Estimates for ideal, clean interfaces

Pm-3m Sc3InN(100) on P21/m HfTe3(001) was studied in ML-estimated r2SCAN+rVV10, where its work of separation per unit area equals 1.8 J m-2.
Within ML-estimated r2SCAN+rVV10, C15 YRh₂(110) grown on monoclinic HfZrO₄(102) [ferroelectric hafnia (210)] (remark: this method failed a lab check: work of separation) is found to have a work of separation per unit area of 2 J m-2.
orthorhombic PtGe₂(110) grown on tetragonal VNi₃(112) was studied in ML-estimated r2SCAN+rVV10, where its work of separation per unit area equals 3.1 J m-2.
Within ML-estimated r2SCAN+rVV10, cubic Co₂MnSi(111) grown on zircon-type ZrSiO₄(100) (remark: this method failed a lab check: work of separation) is found to have a work of separation per unit area of 1.4 J m-2.
orthorhombic PtGe₂(110) grown on tetragonal ZrO₂(100) was studied in ML-estimated r2SCAN+rVV10 (remark: this method failed a lab check: work of separation), where its work of separation per unit area equals 0.8 J m-2.
Td-TaIrTe₄(001) grown on CrB-type TaB(111) was studied in ML-estimated r2SCAN+rVV10, where its work of separation per unit area equals 1.1 J m-2.
an In(101) coating on MgSiN₂(100) was studied in ML-estimated r2SCAN+rVV10 (remark: this method failed its lab check), where its interface separation energy equals 1.3 J m-2.
Within ML-estimated r2SCAN+rVV10, monoclinic LuTaO₄(010) grown on rhombohedral BaGeF₆(10-10) is found to have a work of separation per unit area of 0.6 J m-2.
tetragonal W₂B(001) grown on tetragonal ZnGeAs₂(100) was studied in ML-estimated r2SCAN+rVV10 (remark: this method failed a lab check: work of separation), where its work of separation per unit area equals 3.2 J m-2.
orthorhombic Sn₂S₃(101) grown on orthorhombic CsO(010) was studied in ML-estimated r2SCAN+rVV10, where its work of separation per unit area equals 0.3 J m-2.
Within ML-estimated r2SCAN+rVV10, bcc W(100) grown on orthorhombic Y₃Ge₄(001) is found to have a work of separation per unit area of 3.4 J m-2.
orthorhombic Ir₂Si(100) grown on 413 MAX phase AlTi₄N₃(0001) was studied in ML-estimated r2SCAN+rVV10, where its work of separation per unit area equals 5.9 J m-2.
hexagonal AlB₂(0001) grown on 1:2 ordered perovskite Ba₃MgNb₂O₉(0001) was studied in ML-estimated r2SCAN+rVV10 (remark: this method failed a lab check: work of separation), where its work of separation per unit area equals 1.5 J m-2.
Within ML-estimated r2SCAN+rVV10, a Mo(110) coating on Y-terminated YB₂(11−21) (remark: this method has passed no lab check, and failed one on pairs that react) is found to have an interface separation energy of 2.4 J m-2.
P6322 Ni3N(0001) on F-43m AlP(111)A was studied in ML-estimated r2SCAN+rVV10 (remark: this method failed a lab check: work of separation), where its work of separation per unit area equals 3 J m-2.
Within ML-estimated r2SCAN+rVV10, P-3m1 PtSe2(0001) on Fm-3m SrS(100) (remark: this method failed a lab check: work of separation) is found to have a work of separation per unit area of 0.4 J m-2.
Within ML-estimated r2SCAN+rVV10, orthorhombic SrSn(010) grown on fcc Ag(110) is found to have a work of separation per unit area of 1.2 J m-2.
Fm-3m LaMg3(100) on C2/c Bi2Ti4O11(100) was studied in ML-estimated r2SCAN+rVV10 (remark: this method failed a lab check: work of separation), where its work of separation per unit area equals 2.1 J m-2.
tetragonal ZrS(001) grown on rhombohedral Y₂C(0001) was studied in ML-estimated r2SCAN+rVV10, where its work of separation per unit area equals 1.9 J m-2.
orthorhombic Hf₃AlN(010) grown on α-Pt₂Si(112) was studied in ML-estimated r2SCAN+rVV10, where its work of separation per unit area equals 4.5 J m-2.
Within ML-estimated r2SCAN+rVV10, cubic CsBr(110) grown on hexagonal CdS(11-20) is found to have a work of separation per unit area of 0.3 J m-2.
hexagonal VB₂(10-11) grown on L12 NbRh₃(110) was studied in ML-estimated r2SCAN+rVV10, where its work of separation per unit area equals 4.2 J m-2.
Within ML-estimated r2SCAN+rVV10, B2 YAg(111) grown on hexagonal TiSe(10-10) is found to have a work of separation per unit area of 1.5 J m-2.
Within ML-estimated r2SCAN+rVV10, R-3m PdCoO2(0001) on P63/mmc Ti3AlC2(0001) is found to have a work of separation per unit area of 7 J m-2.
orthorhombic BiTi₈O₇(010) grown on tetragonal MnAl(001) was studied in ML-estimated r2SCAN+rVV10, where its work of separation per unit area equals 2.4 J m-2.
tetragonal TiAlN₂(001) [rock salt (100)] grown on InSe(0001) [P-6m2] was studied in ML-estimated r2SCAN+rVV10 (remark: this method failed a lab check: work of separation), where its work of separation per unit area equals 0.8 J m-2.
monoclinic TaSb₂(20-1) grown on trigonal B₂O₃(01-11) was studied in ML-estimated r2SCAN+rVV10 (remark: this method failed a lab check: work of separation), where its work of separation per unit area equals 0.2 J m-2.
Within ML-estimated r2SCAN+rVV10, tetragonal MoSi₂(101) grown on tetragonal Dy₂O₂Te(101) (remark: this method failed a lab check: work of separation) is found to have a work of separation per unit area of 1.3 J m-2.
rutile IrO₂(100) grown on hexagonal VP(10-10) was studied in ML-estimated r2SCAN+rVV10, where its work of separation per unit area equals 3.4 J m-2.
Within ML-estimated r2SCAN+rVV10, tetragonal Ti₄O₅(100) grown on cubic ScAl₃(100) is found to have a work of separation per unit area of 2.1 J m-2.
Within ML-estimated r2SCAN+rVV10, cubic CsF(110) grown on rocksaline MgMoN₂(10-10) is found to have a work of separation per unit area of 0.6 J m-2.
tetragonal TaTe₄(100) grown on monoclinic Ga₂O₃(100) was studied in ML-estimated r2SCAN+rVV10 (remark: this method failed a lab check: work of separation), where its work of separation per unit area equals 0.3 J m-2.